Values estimated by a neural network for possibly hypothetical materials (not first-principles results).

With ML-r2SCAN+rVV10 shifted to the HSE06 gap, we obtain for SrC10N2H8I4 in P1 a η_max of an ideal 0.5 μm thick solar cell (direct transitions only) of 6.0 %.
Calculations on Ba2Y2Tm2CdNiO10 in P21/m with ML-r2SCAN+U shifted to the HSE06 gap yield a η_max of an ideal 0.5 μm thick solar cell (direct transitions only) of 0.0 %.
Calculations on lithium gadolinium yttrium fluoride (Li2GdYF8) in I-4 with ML-r2SCAN+U shifted to the HSE06 gap yield a η_max of an ideal 0.5 μm thick solar cell (direct transitions only) of 0.0 %.
Calculations on lutetium magnesium titanium oxide (Lu4MgTi3O12) in P-1 with ML-r2SCAN+U shifted to the HSE06 gap yield a η_max of an ideal 0.5 μm thick solar cell (direct transitions only) of 18.5 %.
Calculations on Ba3SrMo8O16 in P-1 with ML-r2SCAN shifted to the HSE06 gap yield a η_max of an ideal 0.5 μm thick solar cell (direct transitions only) of 23.8 %.
With ML-r2SCAN shifted to the HSE06 gap, we obtain for Hf3Ge2SiO12 in P-3m1 a η_max of an ideal 0.5 μm thick solar cell (direct transitions only) of 0.0 %.
Calculations on C8H6CdCl2N4 in Cmcm with ML-r2SCAN shifted to the HSE06 gap+SOC yield a η_max of an ideal 0.5 μm thick solar cell (direct transitions only) of 2.7 %.
Calculations on yttrium iron tungsten oxide (YFeWO6) in P-31c with ML-r2SCAN+U shifted to the HSE06 gap yield a η_max of an ideal 0.5 μm thick solar cell (direct transitions only) of 0.5 %.
Calculations on scheelite RaMoO4 with ML-r2SCAN shifted to the HSE06 gap yield a η_max of an ideal 0.5 μm thick solar cell (direct transitions only) of 0.0 %.
With ML-r2SCAN+rVV10 shifted to the HSE06 gap, we obtain for CsBaBi intermetallic in P63/mmc a η_max of an ideal 0.5 μm thick solar cell (direct transitions only) of 12.8 %.
With ML-r2SCAN+rVV10 shifted to the HSE06 gap, we obtain for CsBCl3 in Pnnm a η_max of an ideal 0.5 μm thick solar cell (direct transitions only) of 0.0 %.
Calculations on calcium lithium tin sulfide (CaLi2SnS4) in I222 with ML-r2SCAN shifted to the HSE06 gap yield a η_max of an ideal 0.5 μm thick solar cell (direct transitions only) of 0.6 %.